Approximate values from a learned model:

When Li2BeSnS4 (space group I-4) is calculated with ML-DFT (r2SCAN), the predicted bandgap energy is 2.93 eV.